Surrogate-model predictions

* InGaZnO4 [P2/m], complex of niobium at a zinc site and a H_i interstitial, an ordered alloy: surrogate HSE06 neutral-state association energy -0.17 eV
* wurtzite AlN, C on the N sublattice immediately neighbouring Sn substituting for Al: ML-predicted HSE06 energy gain upon C_N(-1) + Sn_Al(-1) → C_N–Sn_Al(-2) -0.07 eV
* cubic BN, As_N-B_i complex: ML-estimated HSE06 stabilization energy of the pair in As_N(+2) + B_i(+1) → As_N–B_i(+3) 0.18 eV
* monoclinic ZrO2, Mn on Zr's site next to Se on O's site: ML-predicted HSE06 binding energy (positive if they attract) (Mn_Zr(+1) + Se_O(+2) → Mn_Zr–Se_O(+3)) 1.01 eV
* β-Ga2O3, C at an interstitial site paired with W occupying one Ga site at nearest-neighbour distance: estimated HSE06 energy released by the reaction W_Ga(0) + C_i(0) → W_Ga–C_i(0) 0.78 eV
* 2H-MoS2 [P63/mmc], 1NN complex of the Cl-on-S substitution with a single As atom replacing S: ML-estimated HSE06 binding energy for As_S(-1) + Cl_S(+1) → As_S–Cl_S(0) 0.5 eV
* diamond cubic Si [Fd-3m], Bi_Si substitutional defect as a nearest neighbour of one Cl atom in place of a host Si atom: ML-estimated HSE06 binding energy (positive if they attract) (Bi_Si(+1) + Cl_Si(+1) → Bi_Si–Cl_Si(+2)) 0.86 eV
* alpha-Al2O3 [R-3c], nearest-neighbor pair of Ge in place of one Al atom and Fe in place of one Al atom: ML-predicted HSE06 binding energy (positive if they attract) (Fe_Al(-1) + Ge_Al(+1) → Fe_Al–Ge_Al(0)) 0.64 eV
* sinoite (Si2N2O), P on the O sublattice next to Ga at a site normally held by N: surrogate HSE06 binding energy of the neutral pair 1.33 eV
* zinc-blende SiGe, complex of Ag substituting for Si and the C-on-Ge substitution at nearest-neighbour separation, an ordered alloy: ML-HSE06 binding energy evaluated at the valence band's top 0.69 eV
* 4H-SiC, silicon atom occupying a carbon site paired with a vacancy on the silicon site: estimated HSE06 binding energy (positive if they attract) (Si_C(0) + v_Si(0) → Si_C–v_Si(0)) 2.62 eV
* rock-salt MgO, first-neighbour pair formed by the Ge_Mg substitutional defect and an extra C atom between lattice sites: ML-estimated HSE06 neutral complex dissociation energy 2.27 eV
* wurtzite ZnO, one Sn atom in place of a host Zn atom with As substituting for Zn as its nearest neighbour: ML-predicted HSE06 binding energy (positive if they attract) (between neutral defects) 0.27 eV
* HfO2 [Pca21], Fe on Hf's site next to interstitial C: estimated HSE06 complex binding energy for total charge +2 3.18 eV
* rutile SnO2 [P42/mnm], one S atom in place of a host O atom and Ge at a site normally held by Sn side by side: ML-HSE06 association energy for Ge_Sn(0) + S_O(+6) → Ge_Sn–S_O(+6) 0.99 eV
* diamond, Pd_C substitution paired with a Mn_i interstitial: ML-HSE06 binding energy (positive if they attract) (Pd_C(0) + Mn_i(+2) → Pd_C–Mn_i(+2)) 2.36 eV